Estimated by a model fitted to DFT

1. monoclinic hafnium dioxide, Mn(i)–Y(Hf) complex: ML-predicted HSE06 (remark: shallow levels aren't counted) (-/2-) level's depth below the conduction band minimum 1.03 eV
2. 4H-carborundum, Be(i)–In(C) complex: surrogate HSE06 binding energy Eb for In(C)[-] + Be(i)[0] ⇌ (In(C)–Be(i))[-] (> 0 is attractive) 0.52 eV